Surrogate-model predictions

| formula | functional | work of interfacial separation [J m-2] |
|---|---|---|
| cubic Nb3Sn(110)/CsCl-type YbIn(110) | ML-predicted r²SCAN+rVV10 | 3 |
| bcc K(100)/orthorhombic SrRuO3(010) | ML-predicted r²SCAN+rVV10 | 2.1 |